# Properties predicted by machine learning

Crystal	Symmetry	Case	Theory	Remark	Result
bilayer BiCu2Se4	-	-	ML-r2SCAN+rVV10	this method failed a lab check	work of separation 0.429 J/m^2
LaZrNiGe2	I-4m2	-	ML-DFT-r2SCAN	-	bulk elastic modulus 102 GPa
CaZn2(PO4)2	P-3	-	ML-DFT-r2SCAN	-	predicted energy gap 4.75 eV
amorphous Dy0.7Ga0.3O1.5 on AlGaAs2	-	-	ML-r2SCAN with hybrid band edges	a learned potential made the glass; this method failed a lab check; 4f levels left out	conduction band offset (barrier for electrons) 0.75 eV
platinum titanium oxide (PtTi15O32)	C2	-	ML-DFT-r2SCAN	-	ε(0) 63.7
ZnAlPTe	R3m	-	ML-HSEsol	-	ε(0) 9.7
film of Hf2Au on Si(111)	-	-	ML-r2SCAN with HSE06 band edges	this method failed a lab check	Φ_Bn 0.32 eV
Al4In2P2O13	P2/c	P-site vacancy	ML-r2SCAN with HSE06 band edges	further charges may be stable	donor level (1+/0) above E_v 1.12 eV